Machine-learning estimates, not calculations

Within estimated HSE06, a nearest-neighbor pair of a fluorine atom at an interstitial site and tin in place of one germanium atom in diamond-cubic Ge (space group Fd-3m) is found to have a binding energy of the -1 complex of -0.01 eV. The nearest-neighbour configuration of the F interstitial and a single Pd atom replacing Si in silicon was studied in ML-predicted HSE06, where its complex binding energy, Pd_Si(-1) + F_i(+1) → Pd_Si–F_i(0) equals 1.05 eV. The Cd_In substitutional defect and one Sc atom in place of a host In atom side by side in zinc-blende InP (space group F-43m) was studied in ML-predicted HSE06, where its charge-neutral pair binding energy equals 0.01 eV. Within surrogate r2SCAN, Pt_int^+2 in wurtzite AlN is found to have a rate-limiting migration barrier of 1.6 eV. Within ML-predicted HSE06, Al on Si's site next to Se on O's site in α-quartz SiO2 (space group P3221) (remark: shallow levels aren't counted) is found to have a transition level above valence band (+1/0) of 2.07 eV. The C vacancy next to Sn at a site normally held by C in 4H-SiC (space group P63mc) was studied in estimated HSE06, where its binding energy (attraction positive) for Sn_C(0) + v_C(+2) → Sn_C–v_C(+2) equals 2.08 eV. Within ML-predicted HSE06, a vacancy left by a missing Y atom next to Nb at a site normally held by Y in cubic Y2O3 (space group Ia-3) (remark: shallow levels aren't counted) is found to have a position of the +2/-1 level above the VBM of 1.36 eV. Within estimated HSE06, S in place of one O atom beside Cd substituting for Hf in monoclinic HfO2 (space group P21/c) is found to have a binding energy (positive if they attract) (Cd_Hf(0) + S_O(+4) → Cd_Hf–S_O(+4)) of 3.91 eV. Within estimated HSE06, As on C's site next to interstitial Cu in diamond (remark: shallow levels aren't counted) is found to have a +1/0 charge-state transition energy above the VBM of 2.68 eV. Within ML-HSE06, Mg replacing a Hf atom paired with a Si atom occupying an O site in Hf0.5Zr0.5O2 in hafnia's polar orthorhombic form, with Hf and Zr in alternate (001) planes is found to have a binding energy of the -4 complex of -0.61 eV. A complex of a P_O substitution and an extra, interstitial Cu atom in alpha-Al2O3 (space group R-3c) was studied in surrogate HSE06 (remark: shallow levels aren't counted), where its transition level above valence band (+2/+1) equals 2.7 eV. The 1NN complex of interstitial Co with the Co interstitial in A-type La2O3 was studied in estimated HSE06, where its fixed-charge binding energy for Co_i(+2) + Co_i(+2) → Co_i–Co_i(+4) equals -0.3 eV.